Estimates, from a fitted model

# ML-estimated volume per atom [Å³ per atom]; ML-estimated incompressibility [GPa]; ML-estimated formation enthalpy [eV/atom]; ML-estimated thermal conductivity [W/(cm K)]
MgCo6As0.04P3.96: 11.63 187 -0.60 0.059
CoK18CTeO7Cl2: 28.3 22.3 -1.38 0.0110
rhombohedral K3Tl6BrO10 (R3m): 17.81 65 -1.08 0.0126
Yb5Na2B3O13: 11.63 121 -3.24 0.0376
CsH5Si6N6Cl2: 15.21 30.6 -0.94 0.0434
MgAg2GeS4: 22.1 58 -0.66 0.0066
C8H3Gd2Cl4MnO3: 16.39 30.4 -1.05 0.0206
Ba2ZrSe2O2: 23.3 72 -2.84 0.0138